Calculated results with some random noise added

* polar orthorhombic hafnium oxide (Pca2$_1$, no. 29), hydrogen–hydrogen complex ($\mathrm{H_{i}}$–$\mathrm{H_{i}}$): approximate HSE06 (2+/0) CTL above the VBM 3.86 eV
* α-alumina, nitrogen–nitrogen complex ($\mathrm{N_{O}}$–$\mathrm{N_{O}}$): approximate HSE06 binding energy of the complex for ($\mathrm{N_{O}}$-$\mathrm{N_{O}}$) (q = +1) formed from $\mathrm{N_{O}}$ (q = 0) + $\mathrm{N_{O}}$ (q = +1) (positive means attraction) 2.11 eV